## Y20GaSn2Te10S7 (space group R-3m)
ML-r2SCAN+rVV10 results
opaque-surface solar absorptance α_sol: 56.9 %

## Ho2Ni4BiP3 (space group P-4m2)
ML-r2SCAN results
opaque-surface solar absorptance α_sol: 46.3 %

## Sn6C3Cu2Fe (space group C2/m)
ML-r2SCAN results
opaque-surface solar absorptance α_sol: 41.0 %

## Nb4C2Te (space group R-3m)
ML-r2SCAN results
opaque-surface solar absorptance α_sol: 41.5 %

## Ca2AuFe5 (space group Cmcm)
ML-r2SCAN results
opaque-surface solar absorptance α_sol: 40.7 %

## Y2Co7Al3 (space group P2/m)
ML-r2SCAN results
opaque-surface solar absorptance α_sol: 38.7 %

## LiEuS2 (space group R-3m)
ML-r2SCAN results
opaque-surface solar absorptance α_sol: 80.0 %

## V9W3Au6C8 (space group P31m)
ML-r2SCAN results
opaque-surface solar absorptance α_sol: 38.5 %

## Sr2AlGaAs (space group P21/m)
ML-r2SCAN+rVV10 results
opaque-surface solar absorptance α_sol: 60.1 %

## BaZn7In12Ag4 (space group Imm2)
ML-r2SCAN+rVV10 results
opaque-surface solar absorptance α_sol: 19.3 %

## ZrPdGa2Ge (space group P4/mmm)
ML-r2SCAN results
opaque-surface solar absorptance α_sol: 39.0 %

## NiIn3 (space group Cmcm)
ML-r2SCAN results
opaque-surface solar absorptance α_sol: 29.1 %

## Sc4PdLaSi2 (space group R-3m)
ML-r2SCAN results
opaque-surface solar absorptance α_sol: 47.8 %

## Y2MgAg3 (space group P-3m1)
ML-r2SCAN results
opaque-surface solar absorptance α_sol: 35.7 %

## MnFeRh2 (space group P4/mmm)
ML-r2SCAN results
opaque-surface solar absorptance α_sol: 39.4 %

## Np15Fe6Ge3Ru2Au6 (space group P4/nmm)
ML-r2SCAN results
opaque-surface solar absorptance α_sol: 41.8 %